1. rhombohedral AgScO2(11-20) deposited on rhombohedral RbNdS2(0001): ML-r2SCAN+rVV10 (remark: this method failed a lab check) work of separation 0.44 J/m²
2. hexagonal LaZn5(0001) deposited on cubic BAs(110), lattice match 3: ML-r2SCAN+rVV10 (remark: this method failed a lab check) work of separation 1.86 J/m²
3. orthorhombic SiSe2(010) deposited on tetragonal SnO2(100): ML-r2SCAN+rVV10 (remark: this method failed a lab check) work of separation 0.21 J/m²
4. cubic FeSi(100) deposited on cubic CdTe(110): ML-r2SCAN+rVV10 (remark: this method failed a lab check) work of separation 1.27 J/m²
5. cubic ScNiSb(110) deposited on tetragonal MnO2(101): ML-r2SCAN+rVV10 (remark: this method failed a lab check) work of separation 2.87 J/m²
6. Pm-3m NdHg(110) on P4/mbm Hf3Si2(110): ML-r2SCAN+rVV10 (remark: this method failed a lab check) work of separation 2.85 J/m²
7. monoclinic Bi2Se3O10(100) deposited on trigonal CaZn2As2(0001): ML-r2SCAN+rVV10 (remark: this method failed a lab check) work of separation 0.41 J/m²
8. hexagonal Dy(10-10) deposited on wurtz-kesterite Ag2ZnSiS4(010): ML-r2SCAN+rVV10 (remark: this method failed a lab check) work of separation 2.36 J/m²
9. CsCl-type TbZn(110) deposited on orthorhombic Pd7Se4(100): ML-r2SCAN+rVV10 (remark: this method failed a lab check) work of separation 3.25 J/m²
10. orthorhombic Fe3C(010) deposited on rock-salt MgO(100): ML-r2SCAN+rVV10 (remark: this method failed a lab check) work of separation 1.33 J/m²
11. trigonal Sb2Te(0001) deposited on cubic BAs(110): ML-r2SCAN+rVV10 (remark: this method failed a lab check) work of separation 0.47 J/m²
12. F-43m ZnS(110) on Pmn21 Cu2HgSiSe4(010): ML-r2SCAN+rVV10 (remark: this method failed a lab check) work of separation 0.39 J/m²
13. α-Ti3SiC2(0001) deposited on cubic Si(100): ML-r2SCAN+rVV10 (remark: this method failed a lab check) work of separation 3.90 J/m²
14. hexagonal Hf(0001) deposited on hexagonal Ti(0001): ML-r2SCAN+rVV10 (remark: this method failed a lab check) work of separation 4.28 J/m²
15. orthorhombic Ba5Sb4(100) deposited on cubic GaN(110): ML-r2SCAN+rVV10 (remark: this method failed a lab check) work of separation 1.24 J/m²
16. rhombohedral Ba2BiSbO6(10-11) deposited on hexagonal MoTe2(0001): ML-r2SCAN+rVV10 (remark: this method failed a lab check) work of separation 0.28 J/m²